{"formula": "N1 S5 Zr4", "sg": "#229", "case": "(211) facet", "xc": "ML-r²SCAN", "specific surface energy [J/m^2]": 0.61}
{"formula": "film of Re(0001) on ZnTiO3(10−14)", "xc": "ML-r2SCAN+rVV10 with HSE06 band edges", "electron injection barrier [eV]": 1.37}
{"formula": "Bi1 Li1 O2", "sg": "#166", "xc": "ML-r²SCAN", "effective mass of electrons [m_e]": 0.37}
{"formula": "amorphous SiO2/HfO2 with an oxide layer of 50% Li and 50% Tm", "xc": "ML-r²SCAN", "remark": "a learned potential made the glass; this method failed a lab check; the HfO2 is largely crystalline", "ΔVt [V]": -0.640}
{"formula": "a-La0.55Si0.45O1.171N0.37", "xc": "ML-r²SCAN", "remark": "a learned potential made the glass", "per-atom formation energy [eV per atom]": -2.91}
{"formula": "GaN with a Sr0.6Hf0.4O1.4 overlayer", "xc": "ML-r2SCAN with hybrid band edges", "remark": "a learned potential made the glass; this method failed a lab check", "electron barrier height [eV]": 1.70}
{"formula": "amorphous 48.1Ta2O5·51.9SiO2", "xc": "ML-r²SCAN", "remark": "a learned potential made the glass", "per-atom formation energy [eV per atom]": -2.92}
{"formula": "Pt3Sn(111) on CaO(110) (rock salt structure)", "xc": "ML-r2SCAN+rVV10 with HSE06 band edges", "electron injection barrier [eV]": 2.53}
{"formula": "Ti(0001) contact to MgGeP2(110)", "xc": "ML-r2SCAN+rVV10 with HSE06 band edges", "remark": "this method failed a lab check", "electron injection barrier [eV]": 0.73}
{"formula": "VNiTe3 bilayer", "xc": "ML-r2SCAN+rVV10", "remark": "this method failed a lab check", "separation energy per unit area [J/m^2]": 0.366}
{"formula": "Rb3KAu6Se5", "sg": "P31m", "xc": "ML-r2SCAN+rVV10", "E_form [eV per atom]": -0.67}
{"formula": "a-Na0.64Hf0.36O0.531N0.339", "xc": "ML-r²SCAN", "remark": "a learned potential made the glass", "static dielectric constant ε_0": 13.1}
{"formula": "Ag2 O12 Te3 Ti1", "sg": "#12", "xc": "ML-r2SCAN and HSE06", "static dielectric constant": 18.5}
{"formula": "Al2 Ga1 K1 P4 Sn1", "sg": "#156", "xc": "ML-r²SCAN", "high-frequency dielectric constant ε_∞ (r2SCAN)": 8.3}
{"formula": "BeRu–HfO2 interface", "xc": "ML-r²SCAN", "remark": "a learned potential made the glass", "work of separation W_sep without relaxation [J/m^2]": 2.98}
{"formula": "Li1 Se2 Tl1 Zn1", "sg": "#12", "xc": "ML-HSE06 with spin-orbit coupling", "predicted VBM–CBM gap [eV]": 1.82}
{"formula": "HfGeTe4(010)/Rb2Se(111) stack", "xc": "ML-r2SCAN+rVV10 with HSE06 band edges", "hole barrier from HfGeTe4 into Rb2Se [eV]": 0.11}
{"formula": "a-Ta0.63Zr0.2Al0.17O1.162N0.712", "xc": "ML-r2SCAN+rVV10", "remark": "a learned potential made the glass", "mass per unit volume [g/cc]": 7.58}
{"formula": "GaSb/GaAs on GaAs(001)", "xc": "ML-HSE06+SOC", "remark": "this method failed a lab check", "hole barrier from GaSb into GaAs [eV]": 1.15}
{"formula": "Gd2BiO2(001) on a SnO2(100) substrate", "xc": "ML-r2SCAN+rVV10", "remark": "this method failed a lab check", "work of separation per unit area [J/m^2]": 3.45}
{"formula": "largely disordered LuZr–Al2O3 interface, with 4.5 O/nm² at the interface", "xc": "ML-r²SCAN", "remark": "a learned potential made the glass", "work of separation W_sep without relaxation [J/m^2]": 3.78}
{"formula": "Ba3Pt4Bi4", "sg": "Imm2", "xc": "ML-HSE06", "predicted VBM–CBM gap [eV]": 0.00}
{"formula": "amorphous 59.1In2O3·14.8Al2O3·26.1WO3", "xc": "ML-r²SCAN", "remark": "a learned potential made the glass", "static dielectric constant ε_0": 15.5}
{"formula": "Aurivillius-phase calcium bismuth tantalate", "sg": "#36", "case": "La(Ca) center", "xc": "ML-HSE06", "remark": "further charges may be stable", "donor level (+/0) above E_v [eV]": 4.12}